{"formula": "antimony trisulfide (100) (Pnma) deposited on carbon (111) (Fd-3m)", "xc": "ML-r2SCAN+rVV10 with HSE06 band edges", "barrier height for holes going from the film to the substrate [eV]": 0.67}
{"formula": "Fm-3m CdO(100) on C2/c Li3TaO4(001)", "xc": "ML-r2SCAN+rVV10 with HSE06 band edges", "barrier height for holes going from the film to the substrate [eV]": 0.91}
{"formula": "C18H14ClNO3", "sg": "P21", "xc": "ML-r²SCAN", "remark": "without LO-TO splitting", "maximum zone-center phonon frequency (no LO-TO splitting) [cm^-1]": 3179}
{"formula": "Mg", "sg": "P63/mmc", "case": "isolated Pt solute atom", "xc": "ML-r²SCAN", "solution enthalpy referenced to the pure solute element [eV]": -1.73}
{"formula": "Cu2Si3Ag5Te10", "sg": "C2/c", "xc": "ML-HSE06+D3", "ion-clamped dielectric constant": 10.0}
{"formula": "R32 Ni3S2(10-11) on P42/mnm GeO2(101), fit 2", "xc": "ML-r2SCAN+rVV10", "remark": "this method failed a lab check", "interface separation energy [J m-2]": 0.85}
{"formula": "Sc9Ca3Na4Te4Se12", "sg": "R3m", "xc": "ML-r²SCAN", "shear elastic modulus [GPa]": 32.2}
{"formula": "Al5Y9Ge9B4", "sg": "P-31m", "xc": "ML-HSEsol", "predicted band gap [eV]": 0.00}
{"formula": "amorphous As50Sb4Si8S38", "xc": "ML-r2SCAN+D3", "remark": "a learned potential made the glass", "predicted gap without tail states [eV]": 1.72}
{"formula": "β-Al0.5In0.5GaO3/β-AlGaO3 heterojunction, (010) orientation, at the in-plane lattice constant of β-Al0.5In0.25Ga1.25O3", "xc": "an ML model of a dielectric-dependent hybrid with spin–orbit coupling", "remark": "this method failed a lab check", "barrier height for holes going from the first layer to the second layer [eV]": 0.21}
{"formula": "PtTi3Lu6O20", "sg": "I23", "case": "V_Pt", "xc": "ML-r2SCAN with HSE06 band edges", "remark": "further charges may be stable", "transition level ε(1+/0) measured from the VBM [eV]": 1.07}
{"formula": "strontium fluoride (110) (Fm-3m) deposited on silver chloride (100) (Fm-3m)", "xc": "ML-r2SCAN+rVV10 with HSE06 band edges", "barrier height for holes going from the film to the substrate [eV]": -3.65}
{"formula": "Bi3PS2", "sg": "Pmmn", "xc": "ML-r²SCAN", "electron-phonon resistivity at 300 K [μΩ cm]": 46.1}
{"formula": "amorphous Si82Al10La8 oxide", "xc": "ML-r²SCAN", "remark": "a learned potential made the glass", "predicted band gap including tail states [eV]": 4.55}
{"formula": "CrH2C4PO4", "sg": "Cmce", "xc": "ML-r²SCAN", "remark": "without LO-TO splitting", "maximum zone-center phonon frequency (no LO-TO splitting) [cm^-1]": 2638}
{"formula": "disilicon dinitride oxide (110) (Cmc21) deposited on ScAlN2 (100) (Pmc21) [wurtzite (11-20)], lattice match 2", "xc": "ML-r2SCAN+rVV10 with HSE06 band edges", "barrier height for holes going from the film to the substrate [eV]": -1.11}